Estimated by a model fitted to DFT

* wurtzite AlN, P on N's site next to S on N's site: ML-HSE06 binding energy (positive if they attract) (P_N(0) + S_N(0) → P_N–S_N(0)) 0.03 eV
* bixbyite In2O3 (space group Ia-3), B replacing an In atom paired with interstitial H: ML-estimated HSE06 binding energy of the pair in charge state +1 0.89 eV